Predictions of a model fitted to DFT for known or invented materials.

Calculations on TlCu2AsSe4 (I-42m) with ML-r2SCAN yield an effective mass of holes of 0.6 mₑ.
With ML-r²SCAN+rVV10, we obtain for a Ba2HfS4(001) [I4/mmm]/TiAlN2(001) [P4/mmm] [rock salt (100)] stack (remark: this method failed a lab check) a work per unit area to separate the interface into two free surfaces of 1.0 J m-2.
Calculations on Ba4Sr2Cd3As3P3 (Cc) with ML-r²SCAN+rVV10 yield an effective mass of holes of 0.5 mₑ.
With ML-r2SCAN, we obtain for AuAl on a-Al2O3 (remark: a learned potential made the glass) an unrelaxed Wad of 1.6 J m-2.
With ML-HSE06+D3, we obtain for CuInSi2P4 (I-42m) a total (electronic + ionic) dielectric constant of 12.
With ML-r2SCAN, we obtain for the interchange of one Pt atom and one Hf atom in Hf-Pt compound HfPt (Pm-3m) (charge: 0) a formation energy of a close antisite pair of 1.9 eV.
Calculations on the Hf-V-Ru compound Hf3VRu2 (P4/mmm) with ML-r2SCAN yield an estimated electronic band gap of 0.0 eV.
Calculations on hydrogen at an interstitial site in Na4GaAlTa2O10 (Pmc21) with an ML model of the study of a defect (r²SCAN, against HSE06's band edges) (remark: further charges may be stable) yield a defect formation energy E_f (EF at midgap, most favorable chemical potentials) of 0.2 eV.
With ML-r²SCAN+rVV10, we obtain for (NH4)2S2O5 (Pnma) a ΔEf of -0.9 eV atom⁻¹.
Calculations on the Zn12Sb3PTe6(001) surface (Cm) with ML-r²SCAN+rVV10 yield a surface formation energy of 0.5 J m-2.
With ML-r2SCAN, we obtain for the InP(001)/ScPt3 interface an interfacial energy σ of 0.4 J m-2.
Calculations on a SiGe(110) [F-43m]/CuInO2(01-12) [R-3m] stack with ML-r²SCAN+rVV10 (remark: this method failed a lab check) yield a work per unit area to separate the interface into two free surfaces of 1.5 J m-2.
Calculations on interstitial barium in sodium barium mercury antimonide NaBaHgSb (P4/nmm) with ML-HSE06 (remark: further charges may be stable) yield a transition level ε(+/0) measured from the VBM of 0.8 eV.
With ML-r²SCAN+D3, we obtain for amorphous S0.77As0.19Ga0.04 (remark: a learned potential made the glass) a formation energy E_f of 0.0 eV atom⁻¹.
With ML-r²SCAN+rVV10, we obtain for a dilute Sb impurity in C (P63/mmc) an impurity solution energy relative to its pure element of 7.3 eV.
With ML-r²SCAN+rVV10, we obtain for CsLi2Sb (P-3m1) a shear modulus of 10 GPa.
With ML-r²SCAN+rVV10, we obtain for the ML Bi2Se3/Ta(111) interface a work per unit area to rigidly separate the interface of 5.8 J m-2.
With ML-r²SCAN+rVV10, we obtain for the copper bismuth ruthenium oxide CuBi2Ru3O15 (P-1) a shear modulus of 17 GPa.
With ML-r2SCAN, we obtain for the magnesium tantalum zinc sulfide Mg2Ta6ZnS18 (Pbcn) (at 300 K) a monoisotopic lattice thermal conductivity of 3.0 W/(m K).
With ML-r2SCAN, we obtain for TmY2O3BrCl2 (P-62m) a clamped-ion permittivity ε∞ computed with the r2SCAN functional of 3.7.
Calculations on a (212)-oriented surface of vanadium oxide V3O2 (P4/mmm) with ML-r2SCAN yield a surface formation energy of 1.8 J m-2.
With ML-r2SCAN, we obtain for Hf3Pb on a-Al2O3, interfacial oxygen 7 nm⁻² (remark: a learned potential made the glass; this method failed a lab check) an effective work function of 3.8 eV.
With ML-HSE06 + SOC, we obtain for In0.1875Ga0.8125As0.6875Sb0.3125/In0.1875Al0.8125As on InP(001) (remark: this method failed a lab check) a valence band offset (first layer relative to the second layer) of 0.7 eV.
With ML-r2SCAN, we obtain for the interchange of one Sr atom and one Y atom in strontium yttrium rhodium oxide Sr3YRhO6 (R-3c) (charge: 0) a formation energy of a close antisite pair of 1.5 eV.
Calculations on a GeTe(111) [Fm-3m]/InSe(0001) [P-6m2] stack with ML-r²SCAN+rVV10 (remark: this method failed a lab check) yield a work per unit area to separate the interface into two free surfaces of 0.3 J m-2.
With ML-r²SCAN+rVV10, we obtain for a HfSi(210) [Pnma]/GaN(110) [F-43m] stack (remark: this method failed a lab check) a work per unit area to separate the interface into two free surfaces of 2.2 J m-2.
Calculations on YMo2N3 (P4/mmm) with ML-r2SCAN yield a bulk modulus B of 254 GPa.
With ML-HSE06 + SOC, we obtain for the interface of Ge with SiGe (Ge content 62.5%) on a (001) Si0.59Ge0.41 substrate (remark: this method failed a lab check) a valence band offset (first layer relative to the second layer) of 0.4 eV.
Calculations on HfZr3TiNb3Sb4C4 (P3m1) with ML-r2SCAN yield a ΔEf of -0.8 eV atom⁻¹.
With ML-r2SCAN, we obtain for a (11-20)-oriented surface of lanthanum magnesium indium telluride La3MgInTe7 (P63) (from the bulk band edges) an ionization potential of 4.5 eV.
Calculations on interstitial lithium in lithium aluminum selenide LiAl5Se8 (P-42m) with ML-HSE06 (remark: further charges may be stable) yield a transition level ε(+/0) measured from the VBM of 2.8 eV.
Calculations on nitrogen diffusion via vacancies in strontium calcium zirconium nitride Sr3Ca12Zr3N14 (P21/c) (ion charge: -3, path: the easiest) with ML-HSE06 on a learned potential's paths yield a migration barrier of 1.6 eV.